Estimated by a model fitted to DFT

rhombohedral yttrium oxyfluoride, interstitial sulfur diffusion, q=-2 / ML-estimated DFT-r2SCAN / migration barrier: 1.7 eV
ordered ferroelectric Hf₀.₅Zr₀.₅O₂, interstitial selenium diffusion, q=0 / estimated DFT-r2SCAN / migration barrier: 0.91 eV
silicon (Si), interstitial cobalt diffusion, q=-1 / estimated DFT-r2SCAN / migration barrier: 0.37 eV
diamond (carbon), Fᵢ–Se_C / surrogate DFT-HSE06 / binding energy of the complex (energy released on pairing) for (Se_C–Fᵢ)⁺ from Se_C²⁺ + Fᵢ⁻: 2.52 eV
c-boron nitride, Oᵢ–P_N / ML-DFT-HSE06 / binding energy of the complex (energy released on pairing) for (P_N–Oᵢ)³⁺ from P_N²⁺ + Oᵢ⁰ + h⁺: 2.4 eV
α-alumina (R3̄c), Coᵢ–Al_O / estimated DFT-HSE06 / binding energy of the complex (energy released on pairing) for (Al_O–Coᵢ)⁺ from Al_O⁰ + Coᵢ⁺: 1.74 eV
La2O3 (P-3m1), C migration by the vacancy mechanism, hexagonal, on O's site, paired with a vacancy of O, charge +2 / estimated DFT-HSE06 / migration barrier: 1.01 eV
monoclinic hafnium oxide (P2₁/c), Na_Hf–N_O / ML-DFT-HSE06 / binding energy of the complex (energy released on pairing) for neutral pair from neutral constituents: 3.97 eV
monoclinic ZrO2 (P21/c), Nb on Zr's site next to Ti on Zr's site / surrogate DFT-HSE06 / binding energy of the complex (energy released on pairing) for neutral pair from neutral constituents: 0.36 eV
gallium nitride (GaN), Naᵢ–Nᵢ / ML-estimated DFT-HSE06 / binding energy of the complex (energy released on pairing) for (Nᵢ–Naᵢ)²⁺ from Nᵢ⁺ + Naᵢ⁺: -0.38 eV
gallium arsenide (GaAs), Mg_Ga–Ba_Ga / estimated DFT-HSE06 (remark: shallow levels aren't counted) / (2-/-) defect level above the top of the valence band: 0.68 eV
zinc-blende SiGe (F-43m), Sn on Si's site next to interstitial H, an ordered alloy / surrogate DFT-HSE06 / binding energy of the complex (energy released on pairing) for (Sn_Si–Hᵢ)⁻ from Sn_Si⁰ + Hᵢ⁻: 0.12 eV
zinc telluride (ZnTe), interstitial zirconium diffusion, q=+2 / estimated DFT-r2SCAN / migration barrier: 1.46 eV
gallium phosphide (GaP), Liᵢ–Ta_Ga / ML-estimated DFT-HSE06 / binding energy of the complex (energy released on pairing) for neutral pair from neutral constituents: 0.66 eV
zircon-type hafnium silicate, C_Si–Be_Hf / ML-DFT-HSE06 / binding energy of the complex (energy released on pairing) for (Be_Hf–C_Si)²⁻ from Be_Hf²⁻ + C_Si⁰: 0.38 eV
2H-tungsten disulfide, Oᵢ–Ba_W / ML-predicted DFT-HSE06 / binding energy of the complex (energy released on pairing) for (Ba_W–Oᵢ)⁻ from Ba_W⁻ + Oᵢ⁰: 0.89 eV
cubic yttrium oxide (Ia3̄), Sc_Y–Nb_Y / surrogate DFT-HSE06 / binding energy of the complex (energy released on pairing) for (Nb_Y–Sc_Y)⁰ from Nb_Y⁰ + Sc_Y⁰: 0.13 eV
beta-gallium oxide (C2/m), Li_Ga–Cd_Ga / estimated DFT-HSE06 / binding energy of the complex (energy released on pairing) for (Cd_Ga–Li_Ga)⁺ from Cd_Ga⁰ + Li_Ga⁺: 1.02 eV
zinc selenide (ZnSe), Si_Zn–N_Se / ML-predicted DFT-HSE06 / binding energy of the complex (energy released on pairing) for (N_Se–Si_Zn)⁻ from N_Se⁻ + Si_Zn⁰: 0.68 eV
3C-silicon carbide, interstitial chromium diffusion, q=0 / ML-predicted DFT-r2SCAN / migration barrier: 3.2 eV
CuAu-I ordered In₀.₅Ga₀.₅As (P4̄m2), Y_Ga–W_In, ordered alloy structure / surrogate DFT-HSE06 (remark: shallow levels aren't counted) / (2+/3+) defect level above the top of the valence band: 0.05 eV
anatase titanium dioxide, Ta_Ti–Re_Ti / surrogate DFT-HSE06 (remark: shallow levels aren't counted) / (2+/3+) defect level below the bottom of the conduction band: 0.71 eV
InGaZnO4 (P2/m), Na on In's site next to Sn on Ga's site, an ordered alloy / ML-estimated DFT-HSE06 (remark: shallow levels aren't counted) / (0/+) defect level above the top of the valence band: 0.34 eV
2H-tungsten diselenide, Sc_W–Al_W / ML-estimated DFT-HSE06 / binding energy of the complex (energy released on pairing) for (Al_W–Sc_W)⁰ from Al_W⁰ + Sc_W⁰: 1.01 eV
zinc-blende ZnS (F-43m), Ca on Zn's site next to interstitial H / surrogate DFT-HSE06 (remark: shallow levels aren't counted) / (-/+) defect level below the bottom of the conduction band: 1.15 eV
indium phosphide (InP), Mnᵢ–C_P / ML-DFT-HSE06 (remark: shallow levels aren't counted) / (0/+) defect level above the top of the valence band: 0.85 eV
aluminum nitride (AlN), Mnᵢ–Te_N / estimated DFT-HSE06 / binding energy of the complex (energy released on pairing) for (Te_N–Mnᵢ)⁻ from Te_N⁰ + Mnᵢ⁻: 0.97 eV
low quartz (silica), Cuᵢ–Cuᵢ / ML-DFT-HSE06 / binding energy of the complex (energy released on pairing) for Fermi energy at the valence band edge: -2.76 eV
gallium antimonide (GaSb), V_Ga-mediated Ge_Ga diffusion, q=0 / ML-estimated DFT-r2SCAN / migration barrier: 1.55 eV
magnesium oxide (MgO), interstitial iron diffusion, q=+1 / surrogate DFT-r2SCAN / migration barrier: 0.35 eV
zincblende boron arsenide, interstitial nickel diffusion, q=+1 / ML-DFT-r2SCAN / migration barrier: 1.14 eV
bixbyite indium oxide (Ia3̄), Zr_In–P_O / ML-predicted DFT-HSE06 / binding energy of the complex (energy released on pairing) for (P_O–Zr_In)⁰ from P_O⁻ + Zr_In⁺: 0.31 eV